Estimates, from a fitted model

For each compound: ML-estimated energy gap [electron volts]; ML-estimated formation enthalpy [eV/atom]; ML-estimated shear modulus [GPa]; ML-estimated compression modulus [GPa]
AgSe0.04S0.96: 1.27, -0.12, 11.4, 46.7
CoI3: 1.85, -0.26, 8.1, 14.0
ZrBi3Sr3O8Cl3: 3.23, -2.42, 27.0, 53
Mn2TeO: 1.83, -1.16, 22.8, 49.9
K2Mo2S1.97N0.03O11: 3.20, -1.84, 14.4, 26.5
ordered FeS0.5Se0.5: 0.93, -0.45, 23.7, 40.6
TiSi3Sn3Te12S2: 0.61, -0.34, 13.1, 23.1
OsZnSr2O6: 0.93, -2.20, 43.1, 163
Co15Te12Cl10O34: 3.16, -1.20, 26.6, 48.5
Ba3N0.564S0.376O0.04Bi: 0.73, -1.19, 16.1, 29.9
CdLi2SiSe4: 2.82, -0.97, 15.6, 42.8
Mn0.3Co0.7Sb2O4: 2.33, -1.50, 20.2, 51
Ti2CsO6: 3.06, -2.59, 39.0, 77
SnGa4Sr4Se12: 2.27, -1.32, 18.7, 36.0
KSmEuSe3: 1.94, -2.08, 20.8, 36.0
Ge0.6H0.2Pb0.4Se0.8: 1.16, -0.26, 12.6, 30.4